Ca2SeO [P3m1, No. 156] | ML-rev-vdW-DF2 | predicted band gap 2.24 eV
Y2MnFeCo2Ge4 [P-4m2, No. 115] | ML-r²SCAN | predicted band gap 0.00 eV
NiCu3Au6 [C2/m, No. 12] | ML-r²SCAN | predicted band gap 0.00 eV
Hf4AlZn3CuPt [R3, No. 146] | ML-r²SCAN | predicted band gap 0.00 eV